Estimated by a model fitted to DFT

At the ML-HSE06 hybrid DFT level, interstitial oxygen complexed with substitutional oxygen on the selenium site (O_i–O_Se) in 2H-WSe2 (P6_3/mmc) (remark: shallow levels aren't counted) shows a trap depth Ec − Et (0/2-) of 0.19 eV.

According to ML-estimated HSE06 hybrid DFT, interstitial beryllium complexed with an oxygen vacancy (Be_i–V_O) in rock-salt MgO has an E_bind for V_O^× + Be_i^•• ⇌ (V_O–Be_i)^•• (positive if bound) of 1.94 eV.

According to ML-estimated HSE06 hybrid DFT, S on O's site next to interstitial Cr in monoclinic HfO2 (P21/c) has an E_bind for S_O^•••• + Cr_i^••• ⇌ (S_O–Cr_i)^••••••• (positive if bound) of -1.94 eV.

According to ML-predicted r2SCAN meta-GGA, V_Al-mediated Sr_Al diffusion in fcc Al has a migration barrier of 1.41 eV.

At the estimated HSE06 hybrid DFT level, V_Si-mediated W_Si diffusion in 3C-SiC (q = +2) shows a migration barrier of 5.34 eV.

According to ML-predicted HSE06 hybrid DFT, substitutional lutetium on the silicon site complexed with substitutional beryllium on the silicon site (Lu_Si–Be_Si) in N2 O1 Si2 (Cmc2_1) has an E_bind for Be_Si′ + Lu_Si′ ⇌ (Be_Si–Lu_Si)′′ (positive if bound) of 0.39 eV.

At the surrogate HSE06 hybrid DFT level, substitutional titanium on the tin site complexed with substitutional nitrogen on the oxygen site (Ti_Sn–N_O) in alpha-SnO (P4/nmm) shows an E_bind for N_O′ + Ti_Sn^× + h⁺ ⇌ (N_O–Ti_Sn)^× (positive if bound) of 0.21 eV.

According to ML-estimated HSE06 hybrid DFT, Li on Zr's site next to Se on O's site in HfZrO4 (Pc) (an ordered alloy) (remark: shallow levels aren't counted) has a trap level Et − Ev (1+/1-) of 2.25 eV.

At the ML-predicted HSE06 hybrid DFT level, interstitial lithium complexed with substitutional zirconium on the tungsten site (Li_i–Zr_W) in 2H-WS2 (P6_3/mmc) shows an E_bind for Zr_W′′ + Li_i^• ⇌ (Zr_W–Li_i)′ (positive if bound) of 1.03 eV.

At the ML-estimated r2SCAN meta-GGA level, gallium interstitial migration in α-quartz SiO2 (q = -1) shows a migration barrier of 0.7 eV.

At the surrogate HSE06 hybrid DFT level, substitutional indium on the zirconium site complexed with substitutional calcium on the zirconium site (In_Zr–Ca_Zr) in monoclinic ZrO2 (remark: shallow levels aren't counted) shows a trap level Et − Ev (1-/3-) of 1.67 eV.

At the estimated HSE06 hybrid DFT level, a native oxygen interstitial complexed with substitutional lithium on the aluminum site (O_i–Li_Al) in alpha-Al2O3 shows an E_bind for Li_Al^• + O_i^• ⇌ (Li_Al–O_i)^•• (positive if bound) of 1.48 eV.